Formula	Symmetry	Case	Method	Remark	Result
Sc2GeO5	C2/c	nickel at the germanium position	an ML model of the study of a defect (r²SCAN, against HSE06's band edges, with one trapped carrier's self-interaction removed)	further charges may be stable	energy of formation of the defect with the Fermi energy at the gap centre, in the growth limit that favours it 1.3 eV
Nb2HfPtN	P4/mmm	-	ML-r2SCAN	-	estimated electronic band gap 0.0 eV
FeCo5Si4	C2/m	-	ML-HSE06	-	estimated electronic band gap 0.0 eV
melt-quenched amorphous P2O5–TiO2 (73.9 mol% P2O5, 26.1 mol% TiO2)	-	-	ML-r²SCAN+rVV10	a learned potential made the glass	formation energy relative to the pure elements -2.4 eV per atom
Ti2Pd/CdZnTe2(110) interface	-	-	ML-r²SCAN with HSE06 band edges	this method failed a lab check	Schottky barrier height for electrons 0.3 eV
HfS2 monolayer supported on Hf(0001)	-	-	ML-r²SCAN+rVV10 with HSE06 band edges	this method failed a lab check	Schottky barrier height for electrons 0.4 eV
Ac2Mg3TeSeO12	Pm	I on O's site	ML-HSE06	further charges may be stable	charge-state transition level (+1/0) referenced to the VBM 2.7 eV
Ba3ZnGe2	Pnma	(102) surface	ML-r2SCAN	-	work function φ 2.3 eV
MnB	Pccn	-	ML-r2SCAN	-	estimated electronic band gap 0.0 eV
(0001)-oriented NiRh2Sn4 surface	R-3m	-	ML-r2SCAN	-	work function φ 4.3 eV
Bi2Se2Te	Cmcm	evaluated at temperature T = 300 K	ML-r2SCAN	-	phonon thermal conductivity of the isotopically pure crystal 1.0 W m-1 K-1
amorphous Sb53Ga38Al9 oxide	-	-	ML-r²SCAN+rVV10	a learned potential made the glass	gravimetric density 5.6 g/cc
Cs8SrHgAs4	P-1	-	ML-r²SCAN+rVV10	-	effective hole mass 2.8 m₀
La4RuSi5O18	P1	-	ML-r2SCAN	-	bulk elastic modulus 80 GPa
BaCaOSe	P63mc	(10-11) surface	ML-r2SCAN	-	γ_surf 0.6 J/m2
ordered ThMnTe1.5S1.5	Cm	-	ML-r2SCAN	-	electron effective mass m* 1.5 m₀